Calculated results with some random noise added

Q: What does approximate DFT-r2SCAN give for Si hopping between interstitial positions in Y$_2$O$_3$ (space group Ia$\bar{3}$) (bixbyite, q=0)?
A: The E$_m$ (3D) is 1.34 eV.

Q: What does approximate DFT-r2SCAN give for vacancy-mediated Ti diffusion on the Sc sublattice in Sc$_2$O$_3$ (space group Ia$\bar{3}$) (bixbyite, q=-2)?
A: The E$_m$ (3D) is 2.54 eV.

Q: What does approximate DFT-r2SCAN give for F migration by the interstitial mechanism in MgO (space group Fm-3m) (rock-salt, charge +1) (remark: At the highest saddle the closed shell isn't the lowest electronic state)?
A: The E$_m$ (3D) is 2.19 eV.

Task: estimate the approximate DFT-HSE06 result for vacancy-mediated S diffusion on the O sublattice in Y$_3$Al$_5$O$_{12}$ (space group Ia$\bar{3}$d) (garnet, q=0) (remark: At the highest saddle the closed shell isn't the lowest electronic state).
Answer: E$_{mig}$ along [1 $\bar{1}$ $\bar{1}$] 3.73 eV

Q: What does approximate DFT-r2SCAN give for Be hopping between interstitial positions in La$_2$O$_3$ (space group P$\bar{3}$m1) (hexagonal, q=+2) (remark: The lowest form's or the saddle's largest moves, in the smaller cell and then in HSE06, add up to over 0.8 Å, so HSE06's value is less sure)?
A: The energy barrier for migration within the (0 0 1) plane is 0.97 eV.

Q: What does approximate DFT-r2SCAN give for Zn hopping between interstitial positions in GaP (space group F$\bar{4}$3m) (zinc-blende, q=+2)?
A: The E$_m$ (3D) is 0.49 eV.

Task: estimate the approximate DFT-HSE06 result for Zr hopping between interstitial positions in Al$_2$O$_3$ (space group R$\bar{3}$c) (corundum, q=+4) (remark: 2 of the search's elastic bands or relaxations gave no result, which could hide a lower path).
Answer: E$_m$ (3D) 4.37 eV

Task: estimate the approximate DFT-r2SCAN result for As migration by the interstitial mechanism in SnO (space group P4/nmm) (tetragonal, charge -1).
Answer: energy barrier for migration within the (0 0 1) plane 1.16 eV